Surrogate-model predictions

{"formula": "HfO2", "case": "mobile interstitial W carrying total charge +4, monoclinic", "xc": "estimated HSE06", "kinetic barrier to long-range diffusion [eV]": 2.64}